ML estimates for real and hypothetical materials (not simulated directly)

formula  symmetry  theory  result
Ta12SnPt2N9  P-6  ML-DFT-r2SCAN  net magnetic moment 0.000 μB/atom
BaBi2Te4  Cccm  ML-r²SCAN+rVV10  elastic constant (C13) 23 GPa
Rb2SmP2S7  C2  ML-r²SCAN+rVV10  vibrational free energy (50 K) 41.0 meV/atom
Ca4Rh2HfO9  P31c  ML-r²SCAN shifted to the HSE06 gap  onset of direct absorption at 10 per μm 4.09 eV